formula  functional  remark  work of separation [J/m²]
zinc aluminum selenide (100) grown on cadmium diphosphide (100)  ML-r²SCAN+rVV10  this method failed a lab check  0.34
orthorhombic strontium zirconate (001) grown on barium stannate (110)  ML-r²SCAN+rVV10  this method failed a lab check  3.17
niobium(100) grown on HoMg(100)  ML-r²SCAN+rVV10  this method failed a lab check  2.72
C2/m As2Te3(100) on P21/m In6Se7(001)  ML-r²SCAN+rVV10  this method failed a lab check  0.27
indium(III) selenide (10-10) grown on Cu2CdSiS4(010)  ML-r²SCAN+rVV10  this method failed a lab check  0.40
barium magnesium tungstate (100) grown on AgLaOS(102), lattice match 2  ML-r²SCAN+rVV10  this method failed a lab check  1.46
Fm-3m SrF2(111) on Fm-3m SrTe(100)  ML-r²SCAN+rVV10  this method failed a lab check  0.45
PdCoO2(01-15) grown on hexagonal silver iodide (10-10)  ML-r²SCAN+rVV10  this method failed a lab check  1.11
copper scandium oxide (11-20) grown on magnesium oxide (100)  ML-r²SCAN+rVV10  this method failed a lab check  1.01
strontium pyroniobate (010) grown on SiGe(110)  ML-r²SCAN+rVV10  this method failed a lab check  1.03
silver subfluoride (01-11) grown on yttrium sesquicarbide (110)  ML-r²SCAN+rVV10  this method failed a lab check  2.69
hexagonal boron nitride (0001) grown on cubic zirconia(110)  ML-r²SCAN+rVV10  this method failed a lab check  0.52